Properties predicted by machine learning for materials that may not exist (not simulated directly)

HgBeTe2 in #160 | ML-HSEsol | electronic contribution to the dielectric constant: 9
(SeF<sub>3</sub>)(BF<sub>4</sub>) in I23 | ML-r2SCAN+rVV10 | shear modulus G: 7 GPa